Values estimated by a neural network for possibly hypothetical materials:

| Crystal | Theory | Remark | Work of separation [J m⁻²] |
|---|---|---|---|
| B-type pentoxide-type Nb$_2$O$_5$(100)/Li(110) interface | ML-r2SCAN+rVV10 | this method failed a lab check | 2.4 |
| RuAl(110) on B-ended MoB2(0001) (rhombohedral MoB2 structure) | ML-r2SCAN+rVV10 | this method failed a lab check | 4.2 |
| Zr-terminated 211 MAX-type Zr$_2$SnC(0001)/Pt(111) interface | ML-r2SCAN+rVV10 | this method failed a lab check | 5.9 |
| ThH2-type Pt$_2$Si(112)/In(101) interface | ML-r2SCAN+rVV10 | this method failed a lab check | 2.1 |
| rhombohedral trifluoride-type AlF$_3$(10$\bar{1}$0)/Co(0001) interface | ML-r2SCAN+rVV10 | this method failed a lab check | 0.3 |
| Sr(001) on Al2O3(0001) (corundum structure) | ML-r2SCAN+rVV10 | this method failed a lab check | 1.5 |
| caesium chloride-type RuSi(110)/Pb(111) interface | ML-r2SCAN+rVV10 | this method failed a lab check | 1.5 |
| Al-terminated aluminium diboride-type AlB$_2$(0001)/Pd(001) interface | ML-r2SCAN+rVV10 | this method failed a lab check | 4.5 |